{"formula": "Mg2Al2O5", "sg": "P2/m", "xc": "ML-r²SCANh", "remark": "without LO-TO splitting", "highest optical phonon frequency at Γ [cm-1]": 868}
{"formula": "TlCl3", "sg": "C2/m", "xc": "ML-r²SCAN+rVV10", "remark": "without LO-TO splitting", "highest optical phonon frequency at Γ [cm-1]": 273}